- MgSi2 (Cmcm), (111) surface: ML-PBEsol surface energy 0.74 J/m2
- LaIr2/diamond(110) Schottky junction: ML-r2SCAN with HSE06 band edges (remark: this method failed a lab check) electron barrier 4.07 eV
- MgZnSe2 (P3m1), antisite Zn on the Se sublattice (Zn_Se), growth conditions giving the lowest defect formation energy: ML-r2SCAN+rVV10 with HSE06 band edges (remark: further charges may be stable) formation energy with Fermi level in mid gap 2.48 eV
- non-crystalline Ag0.08Te0.05Se0.87: ML-r2SCAN+rVV10 (remark: a learned potential made the glass) density 4.82 g/cm³
- Ti3Rh5/silicon(111) Schottky junction: ML-r2SCAN with HSE06 band edges (remark: this method failed a lab check) electron barrier 0.60 eV
- Zr3Zn5In4Pd6Au6 (P-3m1): ML-r2SCAN plasma frequency 3.99 eV
- amorphous In56Al31Zn7Ga6 oxide: ML-r2SCAN+rVV10 (remark: a learned potential made the glass) formation energy -2.22 eV/atom
- Fe3CoGa (R-3m), (11-20)-oriented surface: ML-r2SCAN work function 4.73 eV
- Ag2InGaO4 (P-3m1): ML-r2SCAN mean lattice thermal conductivity with one isotope of each element at 300 K by the Boltzmann equation in r2SCAN 13.0 W/(m K)
- BaSc2HfS6 (R3): ML-HSE06 predicted band gap 2.68 eV
- SmHf5In6Co2 (Pmma): ML-r2SCAN shear modulus 58 GPa
- Fd-3m LiZn(100) on Fm-3m NaCl(110), fit 2: ML-r2SCAN+rVV10 (remark: this method failed a lab check) work of separation 0.45 J/m²